Machine-learning estimates, not calculations

The Li interstitial paired with K at the Hf position (Li(i)–K(Hf)) in monoclinic hafnium dioxide was studied in ML-HSE, where its binding energy (positive if they attract) (K_Hf(0) + Li_i(+1) → K_Hf–Li_i(+1)) equals 0.41 eV.

Within ML-HSE, the Cr interstitial paired with Ta at the Zr position (Cr(i)–Ta(Zr)) in monoclinic zirconium oxide (#14) is found to have a binding energy (positive if they attract) (Ta_Zr(+1) + Cr_i(+1) → Ta_Zr–Cr_i(+2)) of -0.08 eV.

Be on Zn's site next to a vacancy of O in wurtzite ZnO (P63mc) was studied in ML-estimated HSE (remark: shallow levels aren't counted), where its transition level above valence band (+2/0) equals 2.05 eV.

Within surrogate HSE, the N self-interstitial paired with W at the Al position (N(i)–W(Al)) in wurtzite aluminum nitride (remark: shallow levels aren't counted) is found to have a transition level above valence band (0/-1) of 4.49 eV.

Within ML-predicted r²SCAN, Nb migration by the interstitial mechanism in Al2O3 (C2/m) (θ-phase, charge 0) is found to have a migration barrier of 0.57 eV.

Within estimated HSE, P at the O position paired with C at the O position (PO–CO) in low quartz (silicon dioxide) is found to have a binding energy (positive if they attract) (Fermi level at the conduction band's bottom) of -0.62 eV.

Within estimated HSE, the F interstitial paired with O at the N position (F(i)–O(N)) in h-boron nitride is found to have a binding energy (positive if they attract) (O_N(+1) + F_i(-1) → O_N–F_i(0)) of 2.54 eV.

Within surrogate HSE, the N interstitial paired with the Cu interstitial (N(i)–Cu(i)) in 4H-silicon carbide (#186) is found to have a binding energy (positive if they attract) (Cu_i(+1) + N_i(+1) → Cu_i–N_i(+2)) of 0.25 eV.

Ta at the Ga position paired with Se at the As position (TaGa–SeAs) in zinc-blende gallium(III) arsenide was studied in ML-estimated HSE, where its binding energy (positive if they attract) (Se_As(+1) + Ta_Ga(0) → Se_As–Ta_Ga(+1)) equals 0.33 eV.

The Na interstitial paired with Zn at the Sn position (Na(i)–Zn(Sn)) in alpha-stannous oxide (#129) was studied in ML-predicted HSE, where its binding energy (positive if they attract) (between neutral defects) equals 0.67 eV.

Ga on O's site next to a vacancy of Y in cubic Y2O3 (Ia-3) was studied in ML-HSE (remark: shallow levels aren't counted), where its transition level below conduction band (+2/0) equals 3.42 eV.

Within estimated r²SCAN, migration of the B interstitial in fluorite-type calcium fluoride (+1 charge state) is found to have a migration barrier of 0.95 eV.